1. Pd in Al at 450 K: ML-r2SCAN free energy change per solute atom on segregation from the bulk to grain boundaries -0.39 eV
2. CrB-type TaB(010)/tetragonal CuGaS2(101): ML-r2SCAN+rVV10 with HSE06 band edges (remark: this method failed a lab check) n-type Schottky barrier 1.05 eV
3. Ce6Hf3Be3C9O5 [P3m1]: ML-r2SCAN bulk elastic modulus 160 GPa
4. thallium tellurite [P-3]: ML-r2SCAN estimated energy band gap 2.41 eV